Values estimated by a neural network for materials that may not exist.

- FeGaNOF6 (space group Pnma), (100) surface: ML-r2SCAN+rVV10 ionization energy 6.7 eV